ML estimates for known or invented materials (not first-principles results).

Calculations on CuMoF6 (P1) with ML-r2SCAN+U shifted to the HSE06 gap yield a zero-frequency electronic birefringence Δn(0) of 0.18.
Calculations on S6H8Cl2AgN2 (No. 12) with ML-r2SCAN+rVV10 shifted to the HSE06 gap yield a zero-frequency electronic birefringence Δn(0) of 0.6.
Calculations on Cr6Ga3RhO24 (No. 60) with ML-r2SCAN+U shifted to the HSE06 gap yield a zero-frequency electronic birefringence Δn(0) of 0.03.
With ML-r2SCAN+U shifted to the HSE06 gap, we obtain for Sr2CrHfO6 (I4/m) a zero-frequency electronic birefringence Δn(0) of 0.10.
With ML-r2SCAN+U shifted to the HSE06 gap, we obtain for Ba2Y2Lu6Mn3O19 (Cmc21) a zero-frequency electronic birefringence Δn(0) of 0.12.
With ML-r2SCAN+U shifted to the HSE06 gap, we obtain for AlIn3Co4C7O6 (No. 160) a zero-frequency electronic birefringence Δn(0) of 0.24.
With ML-r2SCAN shifted to the HSE06 gap, we obtain for MgGe(SO4)3 (R3c) a zero-frequency electronic birefringence Δn(0) of 0.004.
With ML-r2SCAN shifted to the HSE06 gap, we obtain for Na5PaS5 (No. 12) a zero-frequency electronic birefringence Δn(0) of 0.03.
Calculations on C18H15INO3P (No. 2) with ML-r2SCAN+rVV10 shifted to the HSE06 gap yield a zero-frequency electronic birefringence Δn(0) of 0.26.
Calculations on BiLu2OF7 (Imm2) with ML-r2SCAN shifted to the HSE06 gap+SOC yield a zero-frequency electronic birefringence Δn(0) of 0.04.
With ML-r2SCAN+U+rVV10 shifted to the HSE06 gap, we obtain for InCrI6 (C2) a zero-frequency electronic birefringence Δn(0) of 0.08.
With ML-r2SCAN shifted to the HSE06 gap, we obtain for U2Np2S7 (No. 8) a zero-frequency electronic birefringence Δn(0) of 0.4.
With ML-r2SCAN+rVV10 shifted to the HSE06 gap, we obtain for inverse perovskite Sr3GeO (No. 62) a zero-frequency electronic birefringence Δn(0) of 0.03.
With ML-r2SCAN shifted to the HSE06 gap, we obtain for Cd2OsO4 (No. 62) a zero-frequency electronic birefringence Δn(0) of 0.19.
Calculations on Sr2FePO6 (No. 99) with ML-r2SCAN+U shifted to the HSE06 gap yield a zero-frequency electronic birefringence Δn(0) of 0.03.
Calculations on NaGaBr3 (P21/m) with ML-r2SCAN+rVV10 shifted to the HSE06 gap yield a zero-frequency electronic birefringence Δn(0) of 0.022.